Estimates, from a fitted model

ML-estimated elastic constant C11 [gigapascals]
Sr6ZnFe4O13 = 180
AlRh2Sc = 288
Ti0.67Ni1.33 = 263
AlCoCu2 = 213
Mo3Sb5.73Te1.27 = 177
NaCaF3 = 118
Hg0.98Au0.02I2 = 20.7
Fe23C6 = 286
Ta0.8Mn0.2C0.994 = 571
Ga2Ge4Sr3O14 = 166
Cs4TeI2Cl6 = 19.8
Li2IrTeO6 = 181
Mn0.8Ru1.2 = 314
Y12Ni6Sn = 90
Ni2Sn = 218
Pd(InO3)2 = 237
RbCd0.95Ca0.05F3 (Pm-3m) = 111
HfMg = 109
CaIF (P4/nmm) = 66
KNbN2 = 134
K2Hg2PdBr8Cl2 = 21.0
Fe0.01Co0.99 = 278
V0.07Mo0.93 = 450
Li1.17In0.83 = 59
Al0.8B6.2568Ag0.0632Re0.88 (Pm-3m) = 504
Dy2Ti2S7 = 135
NaCdCl3 = 41.5
In0.09Al2.91Ga7 = 92
MgCu = 87
Cu3Al2Si3O12 = 293
CaN = 106
DyInPt2 = 179